Machine-learning estimates, not calculations

According to ML-r2SCAN+rVV10, Fm-3m La(111)/I-42d AgGaS₂(101) (remark: this method failed a lab check: work of separation) has an interface separation energy of 2.3 J/m2.
According to ML-r2SCAN+rVV10, Pnnm FeAs₂(010)/Pnma BaCO₃(100) has an interface separation energy of 0.7 J/m2.
At the ML-r2SCAN+rVV10 level, Pm-3m FeRh(111) on P6/mmm LaCu2(10-11) shows an interface separation energy of 3 J/m2.
According to ML-r2SCAN+rVV10, P21/m Pt6Si5(001) on F-43m GaSb(110) (remark: this method failed a lab check: work of separation) has an interface separation energy of 1.7 J/m2.
According to ML-r2SCAN+rVV10, Pnma Ru2Si(001) on Pm-3m ZrRu(100) has an interface separation energy of 4.6 J/m2.
At the ML-r2SCAN+rVV10 level, Hf(0001) on LaPO4(010) (monazite structure) (remark: this method failed a lab check: a work of adhesion's change between two substrates) shows a work of interfacial separation per unit area of 1 J/m2.
According to ML-r2SCAN+rVV10, Pnna BiNbO₄(010)/F-43m CdS(110) has an interface separation energy of 0.5 J/m2.
According to ML-r2SCAN+rVV10, Fd-3m ZrMo2(111) on P-31c Ti6O(0001) has an interface separation energy of 5.8 J/m2.
At the ML-r2SCAN+rVV10 level, R-3m Ba₂NF(10-14)/Pnma LaAsTe(001) shows an interface separation energy of 1.2 J/m2.
According to ML-r2SCAN+rVV10, Pm-3m Cu₃Au(111)/P2₁ Te₂O₅(100) (remark: this method failed a lab check: work of separation) has an interface separation energy of 1.7 J/m2.
At the ML-r2SCAN+rVV10 level, Al3Sc(111) on SiO2(110) (rutile structure) (remark: this method failed a lab check: a work of adhesion's change between two substrates) shows a work of interfacial separation per unit area of 1.2 J/m2.
At the ML-r2SCAN+rVV10 level, Pnma NiGe(001)/Fm-3m Co₂MnSi(111) shows an interface separation energy of 3.7 J/m2.
At the ML-r2SCAN+rVV10 level, P4₂/mmc PtS(112)/R-3c NaNO₃(10-14) shows an interface separation energy of 0.8 J/m2.
According to ML-r2SCAN+rVV10, I4/mmm TiGa3(001) on Fd-3m Ca2Ta2O7(100) (remark: this method failed a lab check: work of separation) has an interface separation energy of 1 J/m2.
According to ML-r2SCAN+rVV10, P6₃/mmc Mg(10-10)/P6₃/mmc InSe(0001) (remark: this method failed a lab check: work of separation) has an interface separation energy of 0.4 J/m2.
According to ML-r2SCAN+rVV10, Pnma PtSi(011)/Pnnm RuSb₂(010) (remark: this method failed a lab check: work of separation) has an interface separation energy of 1.9 J/m2.